Th2MgZnN4 (C2), Zn on the N site | ML-r²SCAN with HSE06 band edges (remark: further charges may be stable) | acceptor ionization energy (−1/0): 1.8 eV
Ag6NbVTe8 (P-42m), N-on-Te substitution | ML-HSE06 (remark: further charges may be stable) | acceptor ionization energy (−1/0): 0.1 eV